Estimated by a model fitted to DFT

Within ML-estimated r2SCAN+rVV10, P2/c ScTaO4(110) on F-43m AlSb(110) is found to have a work of separation W$_{sep}$ of 0.8 J/m2.

Within ML-estimated r2SCAN+rVV10, NdNbO$_4$ (010) grown on cubic ZnS (110) is found to have a work of separation W$_{sep}$ of 0.6 J/m2.

TiTc (100) grown on CuAu$_3$ (100) was studied in ML-estimated r2SCAN+rVV10, where its work of separation W$_{sep}$ equals 3.7 J/m2.

Within ML-estimated r2SCAN+rVV10, NdCd (110) grown on CuGaS$_2$ (110) (remark: this method failed a lab check: work of separation) is found to have a work of separation W$_{sep}$ of 1.9 J/m2.

Within ML-estimated r2SCAN+rVV10, TiSe$_2$ (0001) grown on YP (100) is found to have a work of separation W$_{sep}$ of 0.7 J/m2.

In(101) on Sr-ended SrHfO3(101) (orthorhombic perovskite structure) was studied in ML-estimated r2SCAN+rVV10 (remark: this method failed a lab check: a work of adhesion's change between two substrates), where its work of separation W$_{sep}$ equals 0.7 J/m2.

YGa$_2$ (0001) grown on ThRh$_3$ (110) was studied in ML-estimated r2SCAN+rVV10, where its work of separation W$_{sep}$ equals 4.1 J/m2.

Within ML-estimated r2SCAN+rVV10, Rh (110) grown on NbTe$_4$ (100) is found to have a work of separation W$_{sep}$ of 2.4 J/m2.